Predictions of a model fitted to DFT for possibly hypothetical materials (not simulated directly).

Crystal, Space group, Functional, Remark, Result
melt-quenched amorphous P78H22 (density 2.258 g/cm³), -, ML-r²SCAN+rVV10, a learned potential made the glass, Young's modulus of elasticity 66 GPa
Sr3LaC2O8, "Amm2, no. 38", ML-HSE06, -, estimated E_gap 2.7 eV
melt-quenched amorphous Te48S22Ga16Si14, -, ML-r²SCAN with HSE06's shift, a learned potential made the glass; this method failed a lab check, estimated Tauc optical gap 1.0 eV
AgPtInO4, "Imma, no. 74", ML-r2SCAN, -, estimated E_gap 1.0 eV